MgIn2S4 (Cccm) | ML-r2SCAN+rVV10 | hole mass: 1.16 m_e
CsSbSe2 (C2/c) | ML-r2SCAN+rVV10 | hole mass: 1.78 m_e
Tm₂MgTiO₆ (P2₁/c) | ML-r2SCAN+rVV10 | hole mass: 3.23 m_e
C14H18O10Se2 (Imm2) | ML-r2SCAN+rVV10 | hole mass: 5.3 m_e
CsRbOsO₃ (P-1) | ML-r2SCAN+rVV10 | hole mass: 27.1 m_e
K₅NaNi₅(P₂O₇)₄ (P1) | ML-r2SCAN+U | hole mass: 22.7 m_e
Zr₅Be₂Zn₃O₂₀ (Amm2) | ML-r²SCAN | hole mass: 2.75 m_e
Ca3Al2P4 (C2/c) | ML-HSE06 with spin-orbit coupling where it matters, averaged at 300 K, over all directions | mean hole mass in HSE06: 0.41 mₑ
Tl4CdPb3I4Br8 (P-1) | ML-r2SCAN+rVV10 | hole mass: 1.01 m_e
Mg5AgO6 (C2/m) | ML-r²SCAN | hole mass: 5.1 m_e
MnGaBr5 (Immm) | ML-r2SCAN+U | hole mass: 3.06 m_e
InPa₂O₆ (P-3m1) | an ML model of a calculation of effective masses (r2SCAN on HSE06's structure, without spin-orbit coupling) | mean hole mass: 2.20 mₑ
C₁₄H₁₃N₅O₂S (P-1) | ML-r2SCAN+rVV10 | hole mass: 9.6 m_e
Ca₂Ta₂Zn₂AuClO₁₂ (P-1) | ML-HSE06 with spin-orbit coupling where it matters, averaged at 300 K, over all directions | mean hole mass in HSE06: 3.8 mₑ
Rb₆Co₃Sn₂Pd₄Cl₁₀F₂₀ (C2/m) | ML-r2SCAN+U | hole mass: 8.6 m_e
Li₄CoF₆ (Cmcm) | ML-r2SCAN+U | hole mass: 19.8 m_e
Li2Pr4O2Cl9 (P21/m) | ML-r2SCAN+rVV10 | hole mass: 9.0 m_e
Sc₃AlSe₆ (Cmc2₁) | ML-r²SCAN | hole mass: 0.70 m_e
LaV₄FeHgO₁₀ (F-43m) | ML-r2SCAN+U | hole mass: 5.4 m_e
NaZnGaF6 (P-31c) | ML-r²SCAN | hole mass: 22.3 m_e
K4AuBr3 (Cmmm) | ML-r2SCAN+rVV10 | hole mass: 3.8 m_e
Ra₂MgAs₂ (Ibam) | ML-r2SCAN+rVV10 | hole mass: 0.61 m_e
Be₂PbS₄ (I-4) | an ML model of a calculation of effective masses (r2SCAN on HSE06's structure, without spin-orbit coupling) | mean hole mass: 0.86 mₑ
Sb(SeO3)F (P21/m) | ML-r2SCAN+rVV10 | hole mass: 2.09 m_e